Note: every value here is a machine-learned estimate of the named method's result; none was calculated or measured. Some random noise has been added.

Within the ML-estimated HSE06 hybrid DFT approximation, the E$_{bind}$ (neutral pair from neutral constituents, positive = bound) for a nearest-neighbor Ta$_\text{i}$–Be$_\text{Ce}$ pair in fluorite CeO$_2$ takes the value 6.37 eV.
Turning to a vacancy of Ce next to Au on Ce's site in ceria (CeO2) (Fm-3m), the ML-estimated HSE06 hybrid DFT binding energy (positive if they attract) (between neutral defects) amounts to -0.08 eV.
The entry for the Mg–Cu complex (Mg_Si–Cu_i) in diamond cubic silicon (Fd-3m, No. 227) records the ML-estimated HSE06 hybrid DFT binding energy (positive if they attract) (between neutral defects) as about 1.7 eV.
If ML-estimated r2SCAN meta-GGA is used for aluminum substituting for Si at the junction of GdSi and SiGe(110) (remark: an idealized interface), the resulting segregation energy (energy change on moving the dopant from inside the semiconductor to its most stable interface site) is -0.28 eV.
Q: What is the ML-estimated HSE06 hybrid DFT overall binding energy for a vacancy whose nearest neighbours include three Ga and one Al in germanium (remark: all defects neutral)? A: about 2.3 eV.
Entry for one chlorine atom in an interstitial position at the Pt/Si(110) interface (remark: an idealized interface): ML-estimated r2SCAN meta-GGA segregation energy per dopant atom = -4.7 eV.
As for Pb(001) in contact with TaSi2(10-11) across an interface containing 1.44 ML of boron (remark: this method has passed no lab check, and failed one on pairs that react), the work of separation with ML-estimated r²SCAN+rVV10 comes out at about 0.9 J/m2.
Turning to the vanadium interstitial at the boundary between Si(001) and a film of Cu (remark: an idealized interface), the ML-estimated r2SCAN meta-GGA segregation energy (energy change on moving the dopant from inside the semiconductor to its most stable interface site) amounts to about -1.61 eV.
The short answer is that the ML-estimated r²SCAN+rVV10 relaxed work of separation for the interface between Pd(111) and ZnO(10-10) containing chlorine impurities at 9.9e14 cm⁻² (remark: this method failed a lab check: a work of adhesion's change between two substrates) is 0.6 J/m2.
The ML-estimated HSE06 hybrid DFT result for the binding energy (positive if they attract) (between neutral defects) of Re_Zn-Pt_i in zinc selenide is 1.3 eV.
[ML-estimated r2SCAN meta-GGA] The segregation energy (energy change on moving the dopant from inside the semiconductor to its most stable interface site) for substitutional antimony at the interface between Ru2Si and SiGe(110) (remark: an idealized interface) is -1.0 eV.
